Machine-learning estimates, not calculations

Pm-3m SmRh(100) on Pnnm OsAs2(101)
functional: ML-estimated r2SCAN+rVV10
remark: this method failed a lab check: work of separation
work of separation: 3.3 J m⁻²

orthorhombic CaAg(111) on a rhombohedral thallium(I) oxide (0001) substrate
functional: ML-estimated r2SCAN+rVV10
remark: this method failed a lab check: work of separation
work of separation: 0.8 J m⁻²

P63/mmc AuSn(0001) on P-3m1 SnS2(0001)
functional: ML-estimated r2SCAN+rVV10
remark: this method failed a lab check: work of separation
work of separation: 0.6 J m⁻²

hexagonal Pt2B(0001) on a cubic nickel oxide (100) substrate
functional: ML-estimated r2SCAN+rVV10
remark: this method failed a lab check: work of separation
work of separation: 1.5 J m⁻²